Estimated by a model fitted to DFT

With surrogate r²SCAN+rVV10, we obtain for Au(111) on TaB(111) (CrB structure) (remark: this method has passed no lab check, and failed one on pairs that react) a W_sep of 2.87 J/m².
With surrogate r²SCAN+rVV10, we obtain for LaPb3(110) (Pm-3m) grown on HfRu(110) (Pm-3m) a W_sep of 2.19 J/m².
Calculations on NbPd3(101) (I4/mmm) grown on BaF2(111) (Fm-3m) with surrogate r²SCAN+rVV10 (remark: this method failed a lab check: work of separation) yield a W_sep of 1.11 J/m².
Calculations on Po(100) (Pm-3m) grown on YPt3(100) (Pm-3m) with surrogate r²SCAN+rVV10 yield a W_sep of 2.31 J/m².
With surrogate r²SCAN+rVV10, we obtain for IrO2(110) (P42/mnm) grown on SrSe(100) (Fm-3m) (remark: this method failed a lab check: work of separation) a W_sep of 1.12 J/m².
Calculations on WSi2(001) (I4/mmm) grown on KMgF3(100) (Pm-3m) with surrogate r²SCAN+rVV10 (remark: this method failed a lab check: work of separation) yield a W_sep of 0.51 J/m².
Calculations on Ca3GeO(110) (Imma) grown on ScAl3C3(0001) (P63/mmc) with surrogate r²SCAN+rVV10 yield a W_sep of 2.01 J/m².
Calculations on P4/mmm NbIr(101) on Fm-3m SrS(100) with surrogate r²SCAN+rVV10 (remark: this method failed a lab check: work of separation) yield a W_sep of 1.14 J/m².
Calculations on NiO(100) (Fm-3m) grown on KO(010) (Cmce) with surrogate r²SCAN+rVV10 yield a W_sep of 0.54 J/m².
Calculations on TiH2(101) (I4/mmm) grown on BaO(100) (Fm-3m) with surrogate r²SCAN+rVV10 (remark: this method failed a lab check: work of separation) yield a W_sep of 0.6 J/m².
With surrogate r²SCAN+rVV10, we obtain for P63/mmc Zr(0001) on P63/mmc CrSb(10-10) a W_sep of 3.01 J/m².
With surrogate r²SCAN+rVV10, we obtain for Ti5Al2C3(0001) (R-3m) grown on Ta2Ni(211) (I4/mcm) a W_sep of 4.65 J/m².